Machine-learning estimates, not calculations

At the estimated DFT (r2SCAN) level, aluminum hopping between interstitial positions in ordered ferroelectric HZO (singly negative) shows a migration barrier of 1.49 eV.
According to ML-DFT (r2SCAN), Te migration by the vacancy mechanism in SnO2 (P42/mnm) (rutile, on O's site, paired with a vacancy of O, charge +2) has a migration barrier of 2.73 eV.